These calculated values have been blurred a little, so none is exact

## 4H-SiC (P63mc), P substituting for C paired with Si on the C sublattice at nearest-neighbour distance
approximate HSE06 results
binding energy (positive if they attract) (P_C(+1) + Si_C(+1) → P_C–Si_C(+2)): -0.64 eV